Q: What does ML-r2SCAN+rVV10 give for amorphous Li48Ge23Mg19La10 oxynitride with 33% N (remark: a learned potential made the glass)?
A: The Young's modulus is 91 GPa.